Neural-network predictions for known or invented materials (not simulated directly)

With ML-r²SCAN, we obtain for the (100) surface plane of CrLa$_{2}$C$_{2}$ [P4$_{2}$/mnm, no. 136] an adsorption energy of O by r2SCAN of -3.1 eV.
With ML-HSE06 on a learned potential's paths, we obtain for migration of the O vacancy in Zr$_{2}$HfO$_{6}$ [C2/m, no. 12] (ion charge: -2, path: the easiest) a migration barrier of 0.8 eV.
With ML-HSE, we obtain for neutral V$_{\mathrm{O}}$ in CdMg$_{3}$O$_{4}$ [Pmn2$_{1}$, no. 31] (O-rich) a formation energy of 4.6 eV.
With ML-RPBE, we obtain for the (0001) surface of TaIr3 [P63/mmc] an adsorption energy of N by RPBE of -0.6 eV.